Machine-learning estimates for known or invented materials.

ML-r2SCAN+rVV10 run on Tl(0001) coating on Pd2Si(11−21) (remark: this method failed a lab check) finished: work of separation W_sep = 1.58 J m-2
ML-r2SCAN with HSE06 band edges run on ScAsO4 (I41/amd), Ba on Sc's site (remark: further charges may be stable) finished: (0/−) acceptor level above the valence band = 1.35 eV
ML-r2SCAN+rVV10 run on orthorhombic Sr3P4(010)/delafossite PtCoO2(0001) interface (remark: this method failed a lab check) finished: work of separation W_sep = 3.26 J m-2
ML-HSE run on monoclinic In4Pr3YO12 (Pm) (remark: 4f levels left out) finished: estimated bandgap = 4.35 eV
ML-r²SCAN run on tetragonal Hg6Ag3In2AlS12 (001) surface (I-42m) finished: energy of adsorption of COOH (r²SCAN meta-GGA) = 0.38 eV
ML-r2SCAN+rVV10, quasi-harmonic to first order run on hexagonal Mg3LaK16Po2As7 (P6_3mc) finished: r2SCAN-calculated average linear thermal expansivity at T = 300 K = 24.0 ppm/°C
ML-r2SCAN+rVV10 with HSE06 band edges run on cubic CoSi(100)/hexagonal SrAgP(10-10) (remark: this method failed a lab check) finished: n-type Schottky barrier = 0.97 eV
ML-r2SCAN with HSE06 band edges run on tetragonal Hf2Y2O5Se2 (I4/mmm), H interstitial (H_{i}), in the growth regime where the defect forms most readily (remark: further charges may be stable) finished: formation energy ΔEf with the Fermi level at the center of the bandgap = 1.60 eV